Estimates, from a fitted model

Columns: ML-estimated Debye temperature [K]; ML-estimated formation enthalpy [eV/at.]; ML-estimated Young's modulus [GPa]
Ca0.92Co4As10.7Sn1.3: 362 -0.34 168
CsSb2Te3 (Cmcm, #63): 145 -0.42 29.8
Zn20PtRu2: 319 -0.20 137
Sr2Mn2ZnAs2O2: 261 -1.6 100
Li0.88Nb3O0.25N3.75: 524 -1.3 352
Tm2Er3Si4: 320 -0.9 147
Al1.98Ga1.02Ni2 (P-3m1, #164): 492 -0.56 206
Sr2Cr7P6: 371 -0.67 117
Mg2.97Y0.03Sb2: 226 -0.50 40.3
Pd0.09Rh0.91: 442 0.01 324
Hf0.9Zr0.1N0.935: 445 -1.9 408
Mg0.95Ni0.05P4O6Cl10: 218 -1.7 17.9
YSi8Cu4: 505 -0.21 178
AlSi: 504 0.00 117
Na2Pd3S4: 241 -0.70 46.7
LuTi6Ge5: 445 -0.74 200